Surrogate-model predictions for real and hypothetical materials:

At the ML-r2SCAN with HSE06 band edges level, Ru2Si on SiGe(110) (remark: this method failed a lab check) shows an electron barrier of 0.73 eV.

According to ML-r2SCAN with HSE06 band edges, a MgIr2 contact on AlN (0001) (remark: this method failed a lab check) has an electron barrier of 2.89 eV.